ML-r²SCAN with hybrid band edges predicts that an a-NpO<sub>1.52</sub>N<sub>0.65</sub>/4H-SiC gate stack (remark: a learned potential made the glass; this method failed a lab check) has an electron barrier of -0.3 eV.
ML-r²SCAN with hybrid band edges predicts that an a-Ga<sub>0.8</sub>Nb<sub>0.2</sub>O<sub>1.7</sub>/4H-SiC gate stack (remark: a learned potential made the glass; this method failed a lab check) has an electron barrier of -0.3 eV.
ML-r²SCAN with hybrid band edges gives an a-Y<sub>0.6</sub>P<sub>0.4</sub>O<sub>1.9</sub>/single-layer WS<sub>2</sub> gate stack (remark: a learned potential made the glass; this method failed a lab check) an electron barrier of 3.0 eV.
ML-r²SCAN with hybrid band edges predicts that amorphous N0.9Si0.1O1.55 on GaN (remark: a learned potential made the glass; this method failed a lab check) has an electron barrier of 2.7 eV.